1. monoclinic MgSc2V2O8 (C2): ML-r2SCAN+U electron effective mass 7.0 electron masses
2. triclinic K6Mg6SbAs4P (P-1): ML-r2SCAN+rVV10 electron effective mass 0.222 electron masses